Estimates, from a fitted model

compound | ML-estimated energy gap [electron-volts]
Pr4S3NF3 = 2.67
CsNb0.97P0.03O3 = 3.81
Mn4In0.9Zn0.1N3 = 1.23
K4Si3S14 = 3.01
TlSmS2 = 2.03
In4Sr5Te4Se7 = 1.85
La3Ba3CsH6O11 = 4.86
SnSrAg2Se4 = 1.23